Within ML-DFT (r2SCAN), glassy Al0.56La0.24Ta0.2O1.7 (remark: a learned potential made the glass) is found to have an εs of 15.